| Crystal | Space group | Theory | Remark | Top optical phonon [cm-1] |
|---|---|---|---|---|
| hexagonal LaPd4Ga6 | P-6m2 | ML-r²SCAN | without LO-TO splitting | 210 |